These calculated values have been blurred a little, so none is exact.

The table lists the approximate r2SCAN migration energy in the (0 0 1) plane for migration of the Pd interstitial in hexagonal La$_{2}$O$_{3}$ (+2 charge state) as about 1.0 eV.
If you need the binding energy E$_{b}$ for neutral pair from neutral constituents (energy released on pairing) for the Hf$_{\mathrm{In}}$–W$_{\mathrm{In}}$ complex in InGaZnO$_{4}$ (P2/m, #10, ordered alloy structure), approximate HSE06 gives 0.38 eV.
Entry for GaN/In0.125Al0.6875Ga0.1875N on GaN(10−10): approximate HSE06+SOC conduction band step from GaN to In$_{0.125}$Al$_{0.6875}$Ga$_{0.1875}$N = 0.5 eV.
For reference, the approximate r²SCAN+rVV10 work of separation for Pnma LaCrO3(001) covered by Fm-3m Rb2S(110) is about 0.85 J m⁻².
